Estimates for ideal, clean interfaces

According to estimated r2SCAN+rVV10, Cr(110) on V-ended V2AlC(0001) (211 MAX structure) (remark: this method has passed no lab check, and failed one on pairs that react) has a work of separation of 5.2 J/m².

At the estimated r2SCAN+rVV10 level, I4/mcm Mo2B(101) on P63/mmc MoS2(0001) (remark: this method failed a lab check: work of separation) shows a work of separation of 1.5 J/m².

At the estimated r2SCAN+rVV10 level, copper diselenide (001) on a ZrIr₃(100) substrate shows a work of separation of 3.6 J/m².

At the estimated r2SCAN+rVV10 level, trinickel phosphide (101) on a silver aluminum sulfide (110) substrate (remark: this method failed a lab check: work of separation) shows a work of separation of 1.3 J/m².

According to estimated r2SCAN+rVV10, ZrMo₂(111) on a TiIr₃(110) substrate has a work of separation of 5.8 J/m².

According to estimated r2SCAN+rVV10, fcc cobalt(110) on a V₃B₂(201) substrate has a work of separation of 4.7 J/m².

According to estimated r2SCAN+rVV10, Pm-3m HoHg(110) on I4/mmm ZrAl3(001) has a work of separation of 2.3 J/m².

At the estimated r2SCAN+rVV10 level, I4/mmm NbGa3(001) on Fm-3m ThGe(100) shows a work of separation of 2.3 J/m².

At the estimated r2SCAN+rVV10 level, V(110) on TaC(001) (rock salt structure) (remark: this method has passed no lab check, and failed one on pairs that react) shows a work of separation of 4.3 J/m².

At the estimated r2SCAN+rVV10 level, Cmcm YGe(010) on Fd-3m Ge(110) (remark: this method failed a lab check: work of separation) shows a work of separation of 2 J/m².

At the estimated r2SCAN+rVV10 level, iron platinum (100) on a tricalcium tungstate (010) substrate (remark: this method failed a lab check: work of separation) shows a work of separation of 1.7 J/m².

According to estimated r2SCAN+rVV10, YCu₅(10-10) on a palladium monotelluride (10-11) substrate has a work of separation of 2.4 J/m².

At the estimated r2SCAN+rVV10 level, TiRu(100) on a sodium(100) substrate shows a work of separation of 1.4 J/m².

At the estimated r2SCAN+rVV10 level, α-W(100) on a TmIn₃(100) substrate shows a work of separation of 4.1 J/m².

At the estimated r2SCAN+rVV10 level, barium tungstate (001) on a Sr₃Ti₂O₇(001) substrate shows a work of separation of 0.8 J/m².

At the estimated r2SCAN+rVV10 level, a titanium(0001)/niobium nitride (110) stack (remark: this method has passed no lab check, and failed one on pairs that react) shows a work of separation of 4.6 J/m².